Machine-learning estimates for real and hypothetical materials (not simulated directly):

When monolayer α-In2Se3 (tetrahedral In down) on Ir(110) is calculated with ML-r2SCAN+rVV10, the unrelaxed W_sep is 2.73 J/m².

When O on Ga's site in CaGa4O7 (Pmn21) is calculated with ML-r2SCAN with HSE06 band edges (remark: further charges may be stable), the transition level ε(+/0) measured from the VBM is 1.82 eV.

We ran ML-r2SCAN+rVV10 with HSE06 band edges on N incorporated on the S sublattice in Bi2AsS2 (C2/m) (optimal growth conditions for forming the defect) (remark: further charges may be stable) and found that its midgap formation energy is 2.48 eV.

We ran ML-r2SCAN+rVV10 on Cs2(HTe)(SeH) (Pm) and found that its effective mass of electrons is 0.46 m0.

When a-LaSeS (atomic ratio La:Se:S = 46:24:30) is calculated with ML-r²SCAN (remark: a learned potential made the glass), the static dielectric constant ε_0 is 22.1.

We ran ML-r2SCAN with HSE06's shift on a-Hf13.7La9.4Y6.8Si6.1O64 (remark: a learned potential made the glass; this method failed a lab check) and found that its estimated Tauc gap is 5.68 eV.

We ran ML-r2SCAN+D3 on a-GeAsTe (atomic ratio Ge:As:Te = 50:13:37) (remark: a learned potential made the glass) and found that its energy of formation (E_form) is 0.08 eV per atom.

We ran ML-r²SCAN on a-Ga38.1Mg2.4O59.5 (remark: a learned potential made the glass) and found that its static dielectric constant ε_0 is 11.1.

We ran ML-r²SCAN on amorphous Si49Ti39Y12 oxide (remark: a learned potential made the glass) and found that its energy of formation (E_form) is -3.06 eV per atom.

We ran ML-r²SCAN on a (100) slab of barium zirconium oxide (BaZrO3) (Pnma) and found that its r²SCAN adsorption energy of H is 0.82 eV.

We ran ML-r²SCAN on crystalline Zr3ScC4 on amorphous ZrO2 (remark: a learned potential made the glass) and found that its rigid work of separation is 4.04 J/m².

We ran ML-HSE06 on Co incorporated on the Cu sublattice in lanthanum copper oxide (LaCuO2) (R-3m) (remark: further charges may be stable) and found that its transition level ε(+/0) measured from the VBM is 1.23 eV.

We ran ML-r²SCAN on Ti2GeSi3 (P-4) and found that its electron-phonon resistivity at 300 K is 16.7 μΩ-cm.

When Ta2MnSi4SbSe12 (P-3m1) is calculated with ML-r2SCAN+rVV10, the bulk modulus is 33.9 GPa.

When La4AsNSe2 (Cmcm) is calculated with ML-r2SCAN+rVV10, the estimated band-gap energy is 0.00 eV.

When YNaBe2W4O16 (P2/c) is calculated with ML-HSE06, the heat of formation is -2.44 eV per atom.

When a hexagonal Ti (10-11)/orthorhombic Sr2PdO3 (001) Schottky contact is calculated with ML-r2SCAN+rVV10 with HSE06 band edges (remark: this method failed a lab check), the Φ_Bn is 0.49 eV.

We ran ML-r2SCAN+rVV10 on a-W10.2Si8.4In6.5Sn5.9O69 (remark: a learned potential made the glass) and found that its modulus of elasticity is 61 GPa.

We ran ML-r2SCAN+rVV10 on the Zr-Cu-Bi compound Zr2CuBi3 (P4_2/mcm) and found that its estimated band-gap energy is 0.00 eV.

When C10H10N8 (110) (P2_1/c) is calculated with ML-r2SCAN+rVV10, the VBM depth below vacuum is 5.83 eV.

When RbBaSbSe4 (P21/m) is calculated with ML-r2SCAN+rVV10, the m_h* is 0.84 m0.

We ran ML-r2SCAN+rVV10 on amorphous Ge29B34As37 (remark: a learned potential made the glass) and found that its mass density ρ_m is 4.85 g/cm^3.

We ran an ML model of a dielectric-dependent hybrid with spin–orbit coupling on the β-AlxIn1−xGaO3 (x = 0.75)/β-Al1.5In0.25Ga0.25O3 heterojunction on a (010) β-Al0.25Ga1.75O3 substrate (remark: this method failed a lab check) and found that its band offset VBM(β-Al0.75In0.25GaO3) − VBM(β-Al1.5In0.25Ga0.25O3) is 0.22 eV.

When Zn8Hg4Te6As2Se3 (P1) is calculated with ML-HSE06, the estimated band-gap energy is 1.14 eV.

When a (0001) slab of Ca-Au-In compound CaAuIn (P6_3/mmc) is calculated with ML-r²SCAN, the r²SCAN adsorption energy of O is -1.27 eV.

When USb2RhO9 (P-1) is calculated with ML-r²SCAN, the heat of formation is -1.93 eV per atom.

When interstitial P in InAlP2 (I-42d) (in the growth that favours it most) is calculated with ML-r2SCAN with HSE06 band edges (remark: further charges may be stable), the midgap formation energy is 3.18 eV.

We ran ML-r2SCAN+rVV10 on scandium bismuth selenide (Sc4BiSe3) (I-4) and found that its modulus of elasticity in shear is 39.4 GPa.

When a-GaSiS (atomic ratio Ga:Si:S = 18:33:49) is calculated with ML-r2SCAN+D3 (remark: a learned potential made the glass), the estimated E_gap (excl. tail states) is 1.99 eV.

When Sr3Mg3TeSeS4 (Cc) is calculated with ML-r²SCAN, the high-frequency dielectric constant ε_∞ (r2SCAN) is 4.58.

We ran ML-r2SCAN with HSE06 band edges on W incorporated on the Mo sublattice in Mo2O4(P2O7) (Pnma) (remark: further charges may be stable) and found that its transition level ε(+/0) measured from the VBM is 1.21 eV.

We ran ML-r2SCAN+rVV10 on cesium scandium sulfide (Cs4Sc14S21) (C2/m) (remark: without LO-TO splitting) and found that its highest Γ-point phonon frequency is 378 cm-1.